Estimates for ideal, clean interfaces

| compound | method | remark | work of separation (WoS) [J/m^2] |
|---|---|---|---|
| fcc copper(110) deposited on tetragonal strontium hydride bromide (001) | ML-r2SCAN+rVV10 | this method failed a lab check: work of separation | 0.41 |
| orthorhombic Ag3Sn(001) deposited on orthorhombic scandium monosilicide (001) | ML-r2SCAN+rVV10 | - | 1.66 |
| rhombohedral nickel subsulfide (01-12) deposited on chalcopyrite CaGeN2(001) | ML-r2SCAN+rVV10 | this method failed a lab check: work of separation | 2.14 |
| A15 Nb3Au(100) deposited on cubic LaZn(110) | ML-r2SCAN+rVV10 | - | 2.77 |